Estimated by a model fitted to DFT

{"compound": "InGaZnO4 (IGZO)", "space_group": "#10", "system": "Ti–Sr defect pair (TiIn–SrZn), chemically ordered alloy", "method": "ML-predicted HSE06 hybrid DFT", "binding energy (neutral defects, positive = bound) [eV]": 0.18}
{"compound": "2H-molybdenum disulfide", "system": "Sb–As defect pair (SbMo–AsS)", "method": "estimated HSE06 hybrid DFT", "binding energy (neutral defects, positive = bound) [eV]": 0.36}
{"compound": "4H-silicon carbide", "space_group": "#186", "system": "N–Mg defect pair (NSi–MgSi)", "method": "ML-predicted HSE06 hybrid DFT", "binding energy (neutral defects, positive = bound) [eV]": 2.6}
{"compound": "A-lanthanum oxide", "system": "Sb–C defect pair (SbLa–CO)", "method": "ML-predicted HSE06 hybrid DFT", "binding energy ((C_O–Sb_La)^{+4} from C_O^{+2} + Sb_La^{+2}, positive = bound) [eV]": 1.72}
{"compound": "ordered Hf0.5Zr0.5O2", "space_group": "#7", "system": "Y–P defect pair (YZr–PHf), chemically ordered alloy", "method": "surrogate HSE06 hybrid DFT", "binding energy ((P_Hf–Y_Zr)^{-4} from P_Hf^{-3} + Y_Zr^{-1}, positive = bound) [eV]": -0.12}
{"compound": "diamond cubic Si", "space_group": "Fd-3m", "system": "Pd on Si's site next to Te on Si's site", "method": "estimated HSE06 hybrid DFT", "binding energy ((Pd_Si–Te_Si)^{+2} from Pd_Si^{0} + Te_Si^{+2}, positive = bound) [eV]": 0.85}
{"compound": "m-hafnium oxide", "system": "Nb–Nb defect pair (NbHf–NbHf)", "method": "ML-HSE06 hybrid DFT", "binding energy ((Nb_Hf–Nb_Hf)^{0} from Nb_Hf^{0} + Nb_Hf^{0}, positive = bound) [eV]": 0.13}
{"compound": "cubic indium oxide", "system": "O–Ca defect pair (O_i–Ca_In)", "method": "surrogate HSE06 hybrid DFT", "binding energy ((Ca_In–O_i)^{+2} from Ca_In^{0} + O_i^{+2}, positive = bound) [eV]": 1.25}
{"compound": "wurtzite gallium nitride", "system": "Mo–Ca defect pair (MoGa–CaGa)", "method": "ML-predicted HSE06 hybrid DFT", "binding energy ((Ca_Ga–Mo_Ga)^{+1} from Ca_Ga^{-1} + Mo_Ga^{+2}, positive = bound) [eV]": 1.12}
{"compound": "zinc blende indium phosphide", "system": "Cu–Zn defect pair (Cu_i–Zn_In)", "method": "ML-estimated HSE06 hybrid DFT", "binding energy (neutral defects, positive = bound) [eV]": 1.86}
{"compound": "wurtzite zinc oxide", "space_group": "#186", "system": "K–Ba defect pair (K_i–Ba_Zn)", "method": "estimated HSE06 hybrid DFT", "binding energy ((Ba_Zn–K_i)^{+1} from Ba_Zn^{0} + K_i^{+1}, positive = bound) [eV]": 0.1}
{"compound": "low quartz (silica)", "system": "K–Re defect pair (K_i–Re_Si)", "method": "ML-predicted HSE06 hybrid DFT", "binding energy ((Re_Si–K_i)^{+3} from Re_Si^{+2} + K_i^{+1}, positive = bound) [eV]": -1.18}
{"compound": "beta-Ga2O3", "space_group": "C2/m", "system": "C on Ga's site next to F on O's site", "method": "ML-estimated HSE06 hybrid DFT", "binding energy (Fermi energy at mid-gap, positive = bound) [eV]": 0.42}
{"compound": "rutile (titanium dioxide)", "system": "Be–P defect pair (Be_i–P_O)", "method": "ML-estimated HSE06 hybrid DFT", "binding energy ((P_O–Be_i)^{+1} from P_O^{-1} + Be_i^{+2}, positive = bound) [eV]": 0.4}